Estimates for ideal, clean interfaces

## film of SnSe2(0001) on BaMg2P2(0001)
ML-predicted r2SCAN+rVV10 results
interfacial work of separation: 0.5 J/m²

## film of Cu3TaS4(110) on PbTe(110)
ML-predicted r2SCAN+rVV10 results
interfacial work of separation: 0.7 J/m²

## film of TlCl(100) on GeS(001)
ML-predicted r2SCAN+rVV10 results
interfacial work of separation: 0.2 J/m²

## P21/m HfSe3(001) on Fm-3m BaF2(110)
ML-predicted r2SCAN+rVV10 results
interfacial work of separation: 0.2 J/m²

## P21/c Pd7Se2(001) on Fd-3m MgAl2O4(110)
ML-predicted r2SCAN+rVV10 results
remark: this method failed a lab check: work of separation
interfacial work of separation: 1.1 J/m²

## film of TiAl(001) on Rh(100)
ML-predicted r2SCAN+rVV10 results
interfacial work of separation: 6.6 J/m²

## CuZn(110)/Sc2Si2O7(110) (thortveitite structure)
ML-predicted r2SCAN+rVV10 results
remark: this method failed a lab check: a work of adhesion's change between two substrates
interfacial work of separation: 0.7 J/m²

## film of Hf2Ge(101) on HfSi(210)
ML-predicted r2SCAN+rVV10 results
interfacial work of separation: 3 J/m²

## film of Cd(0001) on Rb3AuO(110)
ML-predicted r2SCAN+rVV10 results
remark: this method failed a lab check: work of separation
interfacial work of separation: 0.6 J/m²

## film of Al(111) on TaN(10-10) (P-6m2)
ML-predicted r2SCAN+rVV10 results
interfacial work of separation: 1.9 J/m²

## film of Fe(100) on SnF3(100)
ML-predicted r2SCAN+rVV10 results
remark: this method failed a lab check: work of separation
interfacial work of separation: 1 J/m²

## film of monoclinic MoO2(100) on MgAl2O4(111)
ML-predicted r2SCAN+rVV10 results
remark: this method failed a lab check: work of separation
interfacial work of separation: 2 J/m²

## film of RuSe2(100) on BaO2(001)
ML-predicted r2SCAN+rVV10 results
interfacial work of separation: 0.5 J/m²

## film of VRh3(111) on GeS(100)
ML-predicted r2SCAN+rVV10 results
remark: this method failed a lab check: work of separation
interfacial work of separation: 1.8 J/m²

## film of LaYO3(110) on ZnSiAs2(100)
ML-predicted r2SCAN+rVV10 results
interfacial work of separation: 1 J/m²

## film of V(110) on CrO2(100)
ML-predicted r2SCAN+rVV10 results
interfacial work of separation: 4.8 J/m²

## film of FeAl6(111) on Cu(111)
ML-predicted r2SCAN+rVV10 results
interfacial work of separation: 2.9 J/m²

## film of Cu2HgSiS4(110) on 4H SiC(10-10)
ML-predicted r2SCAN+rVV10 results
interfacial work of separation: 1.8 J/m²

## film of Mo(100) on MnTe(10-10)
ML-predicted r2SCAN+rVV10 results
remark: this method failed a lab check: work of separation
interfacial work of separation: 2.1 J/m²

## film of TiAl(110) on Ni2In3(01-11)
ML-predicted r2SCAN+rVV10 results
interfacial work of separation: 2.3 J/m²

## film of WSi2(001) on YNi2(100)
ML-predicted r2SCAN+rVV10 results
interfacial work of separation: 4 J/m²

## film of Zr(10-10) on CdSiAs2(110)
ML-predicted r2SCAN+rVV10 results
remark: this method failed a lab check: work of separation
interfacial work of separation: 2.7 J/m²

## Im-3m Cs(100) on P4/nmm BaZrN2(001)
ML-predicted r2SCAN+rVV10 results
remark: this method failed a lab check: work of separation
interfacial work of separation: 0.2 J/m²

## Ir(111)/B-terminated ZrB2(0001) (aluminium diboride structure)
ML-predicted r2SCAN+rVV10 results
remark: this method has passed no lab check, and failed one on pairs that react
interfacial work of separation: 5 J/m²